Estimated by a model fitted to DFT

surrogate r²SCAN+rVV10 predicts that P42/mnm SnO2(110) on I4/mmm Na2HgO2(001) has a work of separation of 0.61 J/m².
surrogate r²SCAN+rVV10 predicts that the rutile-type RuO2 (100)/rhombohedral perovskite LaCuO3 (10-14) interface has a work of separation of 2.45 J/m².
surrogate r²SCAN+rVV10 predicts that Pm-3m BaMoO3(111) on Cmcm ZrSi(001) has a work of separation of 2.9 J/m².
surrogate r²SCAN+rVV10 predicts that Ibam Ti6Ge5(110) on Fd-3m LuRh2(111) has a work of separation of 4.27 J/m².
surrogate r²SCAN+rVV10 predicts that the tetragonal ZnSiAs2 (100)/hexagonal GaN (11-20) interface has a work of separation of 0.97 J/m².
surrogate r²SCAN+rVV10 predicts that the cubic NbN (100)/cubic InAs (110) interface (remark: this method failed a lab check: work of separation) has a work of separation of 1 J/m².
surrogate r²SCAN+rVV10 gives Fm-3m Rh(111) on Pm-3m MgAu(110) a work of separation of 3.15 J/m².
surrogate r²SCAN+rVV10 predicts that the hexagonal MoSe2 (0001)/trigonal SrMg2As2 (0001) interface has a work of separation of 0.43 J/m².
surrogate r²SCAN+rVV10 predicts that the RhSi (110)–Sr (001) interface (remark: this method has passed no lab check, and failed one on pairs that react) has a work of separation of 2.03 J/m².
surrogate r²SCAN+rVV10 gives the hexagonal Ta2AlC (0001)/rhombohedral Ba2NF (0001) interface (remark: this method failed a lab check: work of separation) a work of separation of 1.43 J/m².
surrogate r²SCAN+rVV10 predicts that the trigonal Co2AlSi2 (01-11)/tetragonal Pt2Si (100) interface has a work of separation of 3.09 J/m².
surrogate r²SCAN+rVV10 gives Im-3m Nb(100) on Fm-3m Xe(100) (remark: this method failed a lab check: work of separation) a work of separation of 0.22 J/m².
surrogate r²SCAN+rVV10 predicts that the tetragonal SnF4 (001)/tetragonal Bi2O2Se (103) interface has a work of separation of 0.35 J/m².
surrogate r²SCAN+rVV10 predicts that the orthorhombic perovskite SrRuO3 (010)/cubic LiBr (100) interface (remark: this method failed a lab check: work of separation) has a work of separation of 1.15 J/m².
surrogate r²SCAN+rVV10 predicts that P63/mcm Y5Ge3(10-10) on P4/nmm ThOTe(001) (remark: this method failed a lab check: work of separation) has a work of separation of 1.23 J/m².
surrogate r²SCAN+rVV10 predicts that the rhombohedral SrCN2 (01-12)/monoclinic La2Si2O7 (011) interface has a work of separation of 0.95 J/m².